Surrogate-model predictions

compound, method, ideal work of separation [J m⁻²]
LaBi (100) [Fm-3m]/ThSe (100) [Fm-3m] interface, surrogate r2SCAN+rVV10, 0.73